Machine-learning estimates for real and hypothetical materials (not first-principles results).

With ML-DFT (r2SCAN), we obtain for the iron aluminum tantalum oxide FeAl2TaO (space group #123) a Fermi velocity vF (rms) of 4.6 ×10⁵ m/s.

With ML-DFT (r2SCAN), we obtain for La10Ni3Ge24P16Pt2 (space group #19) a Fermi velocity vF (rms) of 3.6 ×10⁵ m/s.